Estimates, from a fitted model

ML-estimated electron affinity E_A [eV]:
zinc indium selenide Zn3In4Se9 | 4.80
CsCu | 1.72
lead iodide PbI4 (space group Pbca) | 4.26
CsCo intermetallic | 2.17
zinc tin carbide Zn0.68Sn1.32C2 (space group P63mc) | 3.81
Zn1.43Ge0.57N2 (space group P63mc) | 3.88
Sr3Zn6P7In | 2.92
Y2SnGeTe5 | 4.15
zinc manganese nitride Zn0.8Mn0.2N | 4.01
rubidium silver chloride Rb2AgCl3 | 1.68
CsHgC3S3P3 | 3.14